Machine-learning estimates, not calculations

| Compound | System | Theory | Result |
|---|---|---|---|
| cubic BAs | fluorine substituting for arsenic paired with a vanadium interstitial defect | surrogate hybrid DFT (HSE06) | binding energy (positive if they attract) (F_As(0) + vanadium_i(0) → F_As–vanadium_i(0)) 1.85 eV |
| rock-salt MgO | complex of the Zr-on-Mg substitution and Ti occupying one Mg site at nearest-neighbour separation | ML-HSE06 | neutral complex dissociation energy 0.49 eV |